Values estimated by a neural network for known or invented materials (not first-principles results)

ML-r2SCAN+U run on NiSe2O5 [P-4] finished: incompressibility = 38.0 GPa
ML-r2SCAN+U run on F16Mn3Sn2 [No. 2] finished: incompressibility = 23.6 GPa
ML-r2SCAN+rVV10 run on CdGa2Se4 [No. 82] finished: incompressibility = 40.1 GPa
ML-DFT-r2SCAN run on Tl2ICl [R-3m] finished: incompressibility = 16.1 GPa
ML-DFT-r2SCAN run on MgZr3Sc3C2N4 [Pm-3m] finished: incompressibility = 211 GPa
ML-DFT-r2SCAN run on Y4Ti3SnO14 [R-3m] finished: incompressibility = 197 GPa
ML-DFT-r2SCAN run on CNb2PrSi2 [No. 123] finished: incompressibility = 156 GPa
ML-DFT-r2SCAN run on CaLa2Zn3In3Ga3Pd12 [R3m] finished: incompressibility = 109 GPa